# Estimates from a network trained on simulations for known or invented materials (not simulated directly)

ML-r2SCAN+rVV10 run on Ca2TeSe (space group Pmmn) finished: electron effective mass m* = 0.41 m₀
ML-r2SCAN meta-GGA run on W2Er2Se2O7 (space group Ibam) finished: effective mass (holes) = 0.80 m₀